Estimates for ideal, clean interfaces

Calculations on P-6m2 NbN(10-12) on P63mc MoN(10-10) with surrogate r2SCAN+rVV10 yield a work of separation (WoS) of 5 J m⁻².
Calculations on Mg (0001) deposited on TiSi2 (001) (C54 structure) with surrogate r2SCAN+rVV10 (remark: this method has passed no lab check, and failed one on pairs that react) yield an interfacial cleavage energy of 1.7 J m⁻².